## cubic CoCrVGe (F-43m, #216)
ML-r²SCAN results
ε_2 at 633 nm: 37.8

## ScLa2Cu9 (R-3m)
ML-r²SCAN results
ε_2 at 633 nm: 16.3

## tetragonal Al5Pt2Zr (I4/mmm, #139)
ML-r²SCAN results
ε_2 at 633 nm: 24.0

## cubic AuNi6La12 (Im-3, #204)
ML-r²SCAN results
ε_2 at 633 nm: 17.5

## monoclinic HgMnPrYbO7 (Cm, #8)
ML-r2SCAN+U results
ε_2 at 633 nm: 1.7

## Y2NiCuC (P4/mmm)
ML-r²SCAN results
ε_2 at 633 nm: 13.6

## tetragonal Al3Ga4AgCa2 (P-4m2, #115)
ML-r²SCAN results
ε_2 at 633 nm: 26.7

## tetragonal GaSc5Ge2 (I4/mcm, #140)
ML-r²SCAN results
ε_2 at 633 nm: 14.4

## tetragonal Pt2MgP (P4, #75)
ML-r²SCAN results
ε_2 at 633 nm: 17.2

## cubic Ir2HfSc (Fm-3m, #225)
ML-r²SCAN results
ε_2 at 633 nm: 10.8

## tetragonal W12NiGa3Zr2Hf6 (P4/mmm, #123)
ML-r²SCAN results
ε_2 at 633 nm: 21.6

## orthorhombic FeZr2Si3 (Fmmm, #69)
ML-r²SCAN results
ε_2 at 633 nm: 21.2

## monoclinic SnTlBaK (P2, #3)
ML-r²SCAN results
ε_2 at 633 nm: 14.6

## tetragonal Pd2HfSr (P4/mmm, #123)
ML-r²SCAN results
ε_2 at 633 nm: 11.9

## tetragonal Ag2RhBi3 (P4/mmm, #123)
ML-r²SCAN results
ε_2 at 633 nm: 20.9

## orthorhombic In6Mg6Ba (Immm, #71)
ML-r²SCAN results
ε_2 at 633 nm: 27.8

## orthorhombic TiSc3P4 (Cmmm, #65)
ML-r²SCAN results
ε_2 at 633 nm: 13.1

## tetragonal Mg5ZrSc4 (P4/mmm, #123)
ML-r²SCAN results
ε_2 at 633 nm: 17.6

## hexagonal BiTi2Te2 (P-6, #174)
ML-r2SCAN+rVV10 results
ε_2 at 633 nm: 14.7

## ScAl2Ge (I4/mmm)
ML-r²SCAN results
ε_2 at 633 nm: 34.7

## monoclinic ZrYLa2Sb4 (P2/m, #10)
ML-r2SCAN+rVV10 results
ε_2 at 633 nm: 12.4

## monoclinic Al4GaZr2 (Pm, #6)
ML-r²SCAN results
ε_2 at 633 nm: 24.7

## rhombohedral PtCu8Co7Mg16 (R-3c, #167)
ML-r²SCAN results
ε_2 at 633 nm: 18.1

## Ba2Zn4InW3 (P-4m2)
ML-r²SCAN results
ε_2 at 633 nm: 20.6